A fitted model's guesses for known or invented materials

AlTl3V4Te3O22 in P-62m
functional: ML-r²SCAN
r2SCAN-calculated ε_inf: 4.13

Ti2Nb2WCr3 in #123
functional: ML-r²SCAN
incompressibility: 149 GPa